Estimated by a model fitted to DFT

With ML-r2SCAN+rVV10, we obtain for tetragonal Ti3Ge(110) on top of hexagonal Mn5Ge3(10-10) a work of separation of 2.9 J/m².
Calculations on NiAl(110) deposited on LiNbO3(11−20) with ML-r2SCAN+rVV10 (remark: this method failed a lab check: a work of adhesion's change between two substrates) yield a work of separation of 0.89 J/m².